Estimated by a model fitted to DFT

Within estimated r2SCAN, vanadium migration by the interstitial mechanism in ZrSiO4 in I41/amd (zircon-type, charge +3) is found to have a migration barrier of 0.59 eV.
Within ML-predicted HSE06, As hopping between interstitial positions in ordered crystalline InGaZnO4 (net charge +5) is found to have a migration barrier of 1.95 eV.
Within estimated r2SCAN, Te migration by the interstitial mechanism in ZnO in P63mc (wurtzite, charge 0) is found to have a migration barrier of 0.77 eV.
Vanadium hopping between interstitial positions in garnet Y3Al5O12 (singly positive) was studied in surrogate HSE06, where its migration barrier equals 1.02 eV.